Properties predicted by machine learning for materials that may not exist (not calculations)

According to ML-r2SCAN+rVV10, RbTl2BrF2 (space group P21/m) has a hole mass of 1.80 m_e.